Surrogate-model predictions

| Formula | Method | Remark | Interface separation energy [J/m2] |
|---|---|---|---|
| monoclinic Co₂Al₉ (101) on trigonal PtS₂ (0001) | ML-r2SCAN+rVV10 | this method failed a lab check: work of separation | 1.48 |